Crystal; Symmetry; System; Method; Remark; Result
MnNi2Ag; Fm-3m; -; ML-DFT-r2SCAN; -; intrinsic resistivity at 300 K 6 μΩ-cm
RuSb deposited on AlP (001); -; -; ML-r2SCAN with HSE06 band edges; this method failed a lab check; n-type Schottky barrier 0.8 eV
NbIr₄Al₅; P4/mmm; -; ML-DFT-r2SCAN; -; shear modulus 129 GPa
MgSnIrO₆; P-31c; (0001) face, from the bulk band edges; ML-DFT-r2SCAN; -; IP 7.4 eV
TiTaCu₂Ge₄; P4mm; pair of Ge_Ta and Ta_Ge antisite defects, charge: 0; ML-DFT-r2SCAN; -; ΔE for site exchange of a nearby atom pair 2.7 eV
Na₂LiBiF₄; P2/c; neutral F-site vacancy, μ_F at the F-rich limit; ML-r2SCAN+rVV10; -; E_form 5.7 eV
ZnCaSe₂; I-42d; Bi replacing Zn; ML-r2SCAN with HSE06 band edges; further charges may be stable; charge-state transition level (-1/0) referenced to the VBM 2.2 eV
Ba₂ScF₇; P2₁/c; (1 0 2) face; ML-DFT-r2SCAN; -; IP 8.1 eV
Ca₆LiIn₂; P-62m; -; ML-DFT-r2SCAN; -; ΔEf -0.3 eV per atom
Sr2SiS4; Ama2; -; ML-DFT-r2SCAN; -; electronic contribution to the dielectric constant from r2SCAN 4.4
Hf₂Zn₇N₁₀; R-3m; (0001) face; ML-DFT-r2SCAN; -; surface energy 0.6 J/m²
Mg₃Co₂Ir₂₁Rh₄Au₆; I-4m2; -; ML-DFT-PBEsol; -; intrinsic resistivity at 300 K 37 μΩ-cm
FrHf2N3; P-3m1; (0001) surface; ML-DFT-r2SCAN; -; IP 1.2 eV
amorphous Fe₇₂Ti₄Si₁₄B₁₀ alloy (at.%); -; -; ML-DFT-r2SCAN; "a learned potential made the glass; the modulus is about 15% above a fully relaxed glass's"; Young's modulus E 160 GPa
Hf₂AgIn; C2/m; -; ML-r2SCAN, from the Fermi surface; -; ⟨ħω_p⟩ 4.1 eV
Hf₅Ga₃; P6₃/mcm; (10-10) face; ML-DFT-r2SCAN; -; E_vac − EF 4.5 eV
a-(In₂O₃)₀.₆₂₆(ZnO)₀.₂₁₁(HfO₂)₀.₁₆₃; -; -; ML-r2SCAN+rVV10; a learned potential made the glass; formation energy -2.0 eV per atom
Pb₂AlNbO₆; Fm-3m; (1 0 0) face; ML-DFT-r2SCAN; -; IP 5.6 eV
R-3m CaCN₂ (01-12) deposited on R-3m KErTe₂ (10-14); -; -; ML-r2SCAN+rVV10; this method failed a lab check; work of separation W_sep 0.5 J/m²
Ba₃AlN₃; P-1; -; ML-DFT-r2SCAN; -; shear modulus 19 GPa
Ca₃TeO₆ (calcium orthotellurate); C2/c; -; ML-DFT-HSE06; -; estimated band-gap energy 5.2 eV
Mg deposited on BP (110); -; -; ML-DFT-r2SCAN; -; interfacial energy 0.8 J/m²
Ge4H2KN5O6; P21/c; -; ML-r2SCAN+rVV10; -; conduction-band effective mass 0.5 m_0
Ca₆SbP₃Pd₁₄; P-42m; -; ML-DFT-r2SCAN; -; shear modulus 33 GPa